Surrogate-model predictions

formula & space group & system & theory & binding energy (positive if they attract) (Ba_Hf(-2) + Li_Hf(-3) → Ba_Hf–Li_Hf(-5)) [eV] \\
\hline
monoclinic HfO2 & P2_1/c, No. 14 & Ba_Hf-Li_Hf & estimated HSE06 hybrid DFT & -0.52 \\